A lithium-on-magnesium substitution in Cu₂MgSiSe₃S in Cm was studied in ML-hybrid DFT (HSE06) (remark: further charges may be stable), where its (0/1-) defect level above the top of the valence band equals 0.10 eV.

Within ML-DFT (r2SCAN), the (102) surface plane of Ag₂BeSnS₄ in I-42m is found to have an ionization potential of 5.89 eV.

Within ML-r2SCAN+rVV10, amorphous Ti59Nb41 oxide (remark: a learned potential made the glass) is found to have a Young's modulus E of 97 GPa.

the KTaₓSb₁₋ₓO₃ (x = 0.5)–BaₓSr₁₋ₓHfO₃ (x = 0.5) heterointerface on a (001) NdAlO₃ substrate was studied in an ML model of a dielectric-dependent hybrid + spin-orbit coupling (remark: this method failed a lab check), where its valence band offset E_v(KTa₀.₅Sb₀.₅O₃) − E_v(Ba₀.₅Sr₀.₅HfO₃) equals -0.52 eV.

Within ML-r2SCAN with hybrid band edges, amorphous Mg0.8Dy0.2O1.1 on GaSb (remark: a learned potential made the glass; this method failed a lab check; 4f levels left out) is found to have a conduction-edge offset (barrier for electrons) of 1.96 eV.

Within ML-DFT (r2SCAN), the (100) surface plane of IrAsP in P2₁/c is found to have an ionization potential of 5.45 eV.

the β-Ga₂O₃–β-(AlₓIn₁₋ₓ)₂O₃ (x = 0.75) heterointerface on a (−201) β-Ga₂O₃ substrate was studied in an ML model of a dielectric-dependent hybrid + spin-orbit coupling (remark: this method failed a lab check), where its valence band offset E_v(β-Ga₂O₃) − E_v(β-Al₁.₅In₀.₅O₃) equals 0.04 eV.

Ag and Nb on each other's sites in Ag2Nb4O11 in R-3c (charge: 0) was studied in ML-DFT (r2SCAN), where its site-exchange energy for two neighboring atoms equals 2.71 eV.

Si₀.₅₉Sr₀.₄₁OxNy glass (N/(N+O) = 0.42) was studied in ML-DFT (r2SCAN) (remark: a learned potential made the glass), where its static dielectric constant ε_0 equals 10.4.

Within ML-HSE06 + spin-orbit coupling, Zn0.6875Mg0.3125Se0.8125Te0.1875/In0.125Al0.4375Ga0.4375As on InP(110) (remark: this method failed a lab check) is found to have a conduction band offset E_c(In₀.₁₂₅Al₀.₄₃₇₅Ga₀.₄₃₇₅As) − E_c(Zn₀.₆₈₇₅Mg₀.₃₁₂₅Se₀.₈₁₂₅Te₀.₁₈₇₅) of -0.15 eV.

Rh₂Ge in contact with AlAs(110) was studied in ML-r2SCAN with HSE06 band edges (remark: this method failed a lab check), where its electron barrier height equals 0.86 eV.

Within ML-hybrid DFT (HSE06), Ba₂BiGaO₅ in Cmc2₁ is found to have an electronic dielectric constant of 4.15.